Machine-learning estimates, not calculations

When a Nb–Nb defect pair (Nb(Hf)–Nb(Hf)) in m-HfO2 is calculated with estimated DFT-HSE06, the binding energy of the complex (positive if bound) for Nb(Hf)⁻¹ + Nb(Hf)⁻¹ → (Nb(Hf)–Nb(Hf))⁻² is -0.09 eV.
We ran surrogate DFT-HSE06 on a Cu–vacancy defect pair (Cu(i)–V(B)) in zinc-blende BN and found that its binding energy of the complex (positive if bound) for neutral defects is 7.58 eV.
When a Pd–As defect pair (Pd(Si)–As(Si)) in diamond cubic Si is calculated with surrogate DFT-HSE06 (remark: shallow levels aren't counted), the (0/-1) defect level above the top of the valence band is 1.02 eV.
When B hopping between interstitial positions in cubic gallium antimonide GaSb (F-43m) (zinc-blende, -1 charge state) is calculated with surrogate DFT-r2SCAN, the migration barrier is 0.71 eV.
When Pt hopping between interstitial positions in trigonal GeO2 (P3_121) (α-quartz, +1 charge state) is calculated with surrogate DFT-r2SCAN, the migration barrier is 0.65 eV.
When a Nb–As defect pair (Nb(Al)–As(O)) in α-Al2O3 (R-3c) is calculated with ML-estimated DFT-HSE06 (remark: shallow levels aren't counted), the (+2/+1) defect level below the bottom of the conduction band is 6.03 eV.
We ran surrogate DFT-HSE06 on a Co–Cl defect pair (Co(i)–Cl(i)) in 2H-MoS2 (P6_3/mmc) and found that its binding energy of the complex (positive if bound) for Cl(i)⁺¹ + Co(i)⁺¹ → (Cl(i)–Co(i))⁺² is -0.11 eV.
When Sc on Si's site next to interstitial Mn in 4H-SiC (P63mc) is calculated with ML-estimated DFT-HSE06 (remark: shallow levels aren't counted), the (+1/0) defect level above the top of the valence band is 1.65 eV.
We ran estimated DFT-r2SCAN on Ar hopping between interstitial positions in monoclinic gallium oxide Ga2O3 (C2/m) (β-phase, +2 charge state) and found that its migration barrier is 0.81 eV.
When Ga hopping between interstitial positions in cubic yttrium oxide Y2O3 (Ia-3) (bixbyite, -1 charge state) is calculated with surrogate DFT-r2SCAN, the migration barrier is 1.03 eV.
We ran surrogate DFT-HSE06 on a vacancy–Ti defect pair (V(As)–Ti(Ga)) in zinc-blende GaAs and found that its binding energy of the complex (positive if bound) for Ti(Ga)⁰ + V(As)⁻¹ + e⁻ → (Ti(Ga)–V(As))⁻² is 0.8 eV.
When Ge hopping between interstitial positions in hexagonal gallium nitride GaN (P6_3mc) (wurtzite, neutral) is calculated with ML-predicted DFT-r2SCAN, the migration barrier is 1.12 eV.
We ran ML-DFT-HSE06 on a Sc–Ge defect pair (Sc(Si)–Ge(Si)) in beta-Si3N4 and found that its binding energy of the complex (positive if bound) for n-type limit, E_F = E_c is -0.68 eV.
We ran ML-DFT-HSE06 on a Co–Ga defect pair (Co(i)–Ga(In)) in bixbyite In2O3 (Ia-3) (remark: shallow levels aren't counted) and found that its (+3/+2) defect level above the top of the valence band is 0.87 eV.
We ran estimated DFT-HSE06 on Ta on Zr's site next to Te on O's site in monoclinic ZrO2 (P21/c) (remark: shallow levels aren't counted) and found that its (0/-1) defect level above the top of the valence band is 4.87 eV.
When a Se–As defect pair (Se(N)–As(N)) in wurtzite AlN is calculated with ML-DFT-HSE06 (remark: shallow levels aren't counted), the (+2/+1) defect level above the top of the valence band is 1.07 eV.
We ran ML-estimated DFT-r2SCAN on the N–vacancy pair moving on the Te sublattice in cubic cadmium telluride CdTe (F-43m) (zinc-blende, neutral) and found that its migration barrier is 1.75 eV.
We ran estimated DFT-HSE06 on W hopping between interstitial positions in rhombohedral YOF (R-3m) (rhombohedral, +6 charge state) and found that its migration barrier is 2.45 eV.
We ran ML-DFT-HSE06 on Fe on Zr's site next to Si on Zr's site in HfZrO4 (Pc) (an ordered alloy) (remark: shallow levels aren't counted) and found that its (-2/-3) defect level above the top of the valence band is 5.26 eV.
We ran estimated DFT-HSE06 on Fe on Sr's site next to Mg on Sr's site in tetragonal SrTiO3 (I4/mcm) (remark: shallow levels aren't counted) and found that its (0/-1) defect level above the top of the valence band is 2.99 eV.
We ran ML-DFT-HSE06 on a Ga–Ag defect pair (Ga(Zn)–Ag(Zn)) in zinc-blende ZnS and found that its binding energy of the complex (positive if bound) for p-type limit, E_F = E_v is 0.15 eV.
We ran ML-predicted DFT-HSE06 on an Y–Na defect pair (Y(Ti)–Na(Ti)) in anatase TiO2 (I4_1/amd) and found that its binding energy of the complex (positive if bound) for neutral defects is 0.5 eV.
When a Cl–Si defect pair (Cl(i)–Si(Hf)) in zircon-type HfSiO4 is calculated with estimated DFT-HSE06, the binding energy of the complex (positive if bound) for Si(Hf)⁰ + Cl(i)⁰ → (Si(Hf)–Cl(i))⁰ is 1.63 eV.
We ran surrogate DFT-HSE06 on a N–Pd defect pair (N(i)–Pd(Ge)) in diamond-cubic Ge and found that its binding energy of the complex (positive if bound) for neutral defects is 1.19 eV.
When Lu on In's site next to interstitial vanadium (V, which isn't a vacancy) in zinc-blende InP (F-43m) is calculated with ML-estimated DFT-HSE06, the binding energy of the complex (positive if bound) for Lu(In)⁰ + vanadium(i)⁺¹ → (Lu(In)–vanadium(i))⁺¹ is 0.24 eV.
When a K–Hf defect pair (K(Si)–Hf(Si)) in alpha-quartz SiO2 (P3_221) is calculated with ML-estimated DFT-HSE06 (remark: shallow levels aren't counted), the (-1/-2) defect level above the top of the valence band is 3.68 eV.
When B on Ge's site next to Sb on Ge's site in zinc-blende SiGe (F-43m) (an ordered alloy) is calculated with surrogate DFT-HSE06, the binding energy of the complex (positive if bound) for B(Ge)⁻¹ + Sb(Ge)⁺¹ → (B(Ge)–Sb(Ge))⁰ is 0.32 eV.
When a H–Sn defect pair (H(i)–Sn(Cu)) in cuprite Cu2O is calculated with ML-DFT-HSE06 (remark: shallow levels aren't counted), the (+1/0) defect level above the top of the valence band is 0.69 eV.
When a Se–Mg defect pair (Se(C)–Mg(C)) in cubic diamond (C) is calculated with ML-estimated DFT-HSE06, the binding energy of the complex (positive if bound) for Mg(C)⁻² + Se(C)⁺¹ → (Mg(C)–Se(C))⁻¹ is 3.61 eV.
When the Te–vacancy pair moving on the O sublattice in hexagonal beryllium oxide BeO (P6_3mc) (wurtzite, -2 charge state) is calculated with ML-DFT-HSE06, the migration barrier is 5.98 eV.